# Values estimated by a neural network

Within ML-HSE06, S9 Sb8 (R3̄m, No. 166) is found to have a predicted band gap of 0.00 eV.